Predictions of a model fitted to DFT for possibly hypothetical materials:

formula & space group & system & method & remark & result \\
\hline
ZrCr4B2 & I4/m & - & ML-r2SCAN meta-GGA & - & heat of formation -0.19 eV per atom \\
interface of AlxGa1−xN (x = 0.625) with In0.3125Al0.3125Ga0.375N, coherently strained to (10−10)-oriented GaN & - & - & ML-HSE06 + SOC & this method failed a lab check & valence band step from In0.3125Al0.3125Ga0.375N to Al0.625Ga0.375N -0.42 eV \\
In3Al2BiSb4 & R3m & at 300 K & ML-r2SCAN+rVV10 & - & lattice contribution to thermal conductivity in the isotopically pure limit 9.1 W/(m·K) \\
Hf7Pt8Sn4Sb4 & I-4m2 & - & ML-r2SCAN+rVV10 & - & shear modulus μ 63 GPa \\
DyCuSi & P6_3/mmc & - & ML-r2SCAN meta-GGA & - & shear modulus μ 63 GPa \\
interface of HgxMg1−xSe (x = 0.0625) with GaAs, coherently strained to (001)-oriented GaAs & - & - & ML-HSE06 + SOC & this method failed a lab check & valence band step from GaAs to Hg0.0625Mg0.9375Se -1.51 eV \\
amorphous Si42Ti24Y21Al13 oxide & - & - & ML-r2SCAN meta-GGA & a learned potential made the glass & predicted Eg including tail states 3.35 eV \\
CaSiN2 & Cmce & O on N's site, in the growth that favours it most & ML-r2SCAN with HSE06 band edges & further charges may be stable & formation energy (EF = Eg/2) 0.81 eV \\